Mn9Ga3Ni15Pd4 (C2/c) | ML-r²SCAN | plasma energy: 3.87 eV
BaMg2Au2 (I4/mmm) | ML-r²SCAN | plasma energy: 4.88 eV
Ti20Zn3Pt9 (P-4m2) | ML-r²SCAN | plasma energy: 1.97 eV
La4Mg3 (I4/mmm) | ML-r²SCAN | plasma energy: 3.01 eV
Y4NiIr2 (R-3m) | ML-r²SCAN | plasma energy: 3.99 eV
Sc9HfGa2 (P4/mmm) | ML-r²SCAN | plasma energy: 1.89 eV
Mn3AlPt16Rh4 (Amm2) | ML-r²SCAN | plasma energy: 3.40 eV
YPt3B (P4mm) | ML-r²SCAN | plasma energy ħω_p (r2SCAN): 4.17 eV
ZrRh6Ga5 (Cmmm) | ML-r²SCAN | plasma energy: 3.88 eV
Ba4PtSn (C2/c) | ML-r²SCAN | plasma energy: 1.55 eV
Al7InCo2O2 (P-1) | ML-r²SCAN | plasma energy ħω_p (r2SCAN): 3.18 eV
Pd6PIn (P4/mmm) | ML-r²SCAN | plasma energy: 3.02 eV
YTiB4 (P6/mmm) | ML-r²SCAN | plasma energy: 5.04 eV
Nb2Al3Ga (P4/mmm) | ML-r²SCAN | plasma energy: 4.36 eV
TaNb4Au (P2/m) | ML-r²SCAN | plasma energy: 4.62 eV
Sc5AlSb2 (I4/mcm) | ML-r²SCAN | plasma energy: 1.99 eV
CeIr3 (R-3m) | ML-r2SCAN, from the Fermi surface | mean free-carrier plasma frequency ω_pl: 2.33 eV
Y3IrAg2 (Cmmm) | ML-r²SCAN | plasma energy: 4.32 eV
Ca2InAg3 (P-3m1) | ML-r²SCAN | plasma energy: 4.27 eV
MnAlSn2 (P-3m1) | ML-r²SCAN | plasma energy: 4.70 eV
Ni4CoRu3 (P4/mmm) | ML-r²SCAN | plasma energy: 4.91 eV
MnBe8 (I4/mmm) | ML-r2SCAN, from the Fermi surface | mean free-carrier plasma frequency ω_pl: 4.54 eV
Ni2Ge (P-62m) | ML-r²SCAN | plasma energy: 4.09 eV
SmGa2In (Fm-3m) | ML-r²SCAN | plasma energy: 6.31 eV